Co₆In₂C (space group P4/mmm, No. 123)
functional: ML-r2SCAN
ε2^inter(1.25 eV): 31.6

La5Nb2O12 (space group C2/m)
functional: ML-r2SCAN
vibrational zero-point energy: 55.6 meV atom⁻¹

Bi3AgS5 (space group C2/m)
functional: ML-r²SCAN+rVV10
cohesive energy per atom with spin-orbit coupling (SOC): 2.98 eV atom⁻¹

PtP₂Se₆ (space group R3, No. 146)
functional: ML-r²SCAN+rVV10 shifted to the HSE06 gap
refractive index n in the crystallographic c direction at λ = 589 nm: 3.66

CaY2F8 (space group C2/m)
functional: ML-r2SCAN
predicted aV (lowest direct gap): -2.28 eV

Be₃ZnTe₄ (space group P-4m2, No. 115)
functional: ML-r²SCAN+rVV10 and PBEsol+U
highest electromechanical coupling k² in the thickness-shear mode: 0.9 %

YScCu₃ (space group Cmcm, No. 63)
functional: ML-r2SCAN
opaque-surface solar absorptance α_sol: 30.7 %

Y18Fe2CoSb12Ir3 (space group P3m1)
functional: ML-r2SCAN
bulk resistivity × electron mean free path: 75 ×10⁻¹⁶ Ω m²